crystal	symmetry	theory	maximum integrated spin magnetization within an atomic sphere [μ_B]
hafnium nickel boride Hf₂Ni₅B₄	Fmmm, orthorhombic	ML-r2SCAN	0.29
CoCe6Te5	C2/m	ML-r2SCAN	1.10
V₆O₅F₁₉	Cm, monoclinic	ML-r2SCAN+U+rVV10	0.66
AgMn(TeO4)2	P-1	ML-r2SCAN	3.18
La₂Y₃ScIr₂O₁₅	P2₁2₁2₁, orthorhombic	ML-r2SCAN	1.12
MoO(IrO₄)	P1̄, triclinic	ML-r2SCAN+U	0.35
Cs7Rb7Mn8F30	P-3	ML-r2SCAN+U	4.24
CrPt₄GeGa₂	P4/mmm, tetragonal	ML-r2SCAN	3.38
uranium monoantimonide	R3̄m, rhombohedral	ML-r2SCAN	2.73
CsRbUPbSe₄	P4̄2₁m, tetragonal	ML-r2SCAN+rVV10	2.01
lithium nickel manganese oxide Li₅Ni₄MnO₁₀	P1̄, triclinic	ML-r2SCAN+U	2.70
nickel cobalt tantalum oxide Ni₂CoTaO₆	P1, triclinic	ML-r2SCAN+U	2.21
lithium nickel sulfide Li₂NiS₂	P3̄m1, trigonal	ML-r2SCAN+U	1.53
Hf₄Zn₃Cu₂Pd₃ intermetallic	P4/mmm, tetragonal	ML-r2SCAN	0.24
potassium barium iridium fluoride K₅BaIr₃F₁₉	P2₁, monoclinic	ML-r2SCAN	0.45
ZnFeSn	Pnma	ML-r2SCAN	2.64
MnNi₁₄Ga intermetallic	P4/mmm, tetragonal	ML-r2SCAN	3.64
uranium vanadium selenide U₂VSe₄	C2/m, monoclinic	ML-r2SCAN+rVV10	2.59
CrFeRuPt₄Rh	P4/mbm, tetragonal	ML-r2SCAN	3.41
molybdenum manganese aluminum boride MoMnAlB	P3̄m1, trigonal	ML-r2SCAN	2.52
Fe₈Si₈Ag₇Pt	Pnma, orthorhombic	ML-r2SCAN	2.16
manganese zinc cobalt germanide Mn₃Zn₉Co₁₀Ge₁₂	Fmmm, orthorhombic	ML-r2SCAN	3.78
NaFeCuAgF₇	P2₁2₁2₁, orthorhombic	ML-r2SCAN+U+rVV10	4.00
sodium manganese sulfide Na₂MnS₃	C2/m, monoclinic	ML-r2SCAN	2.98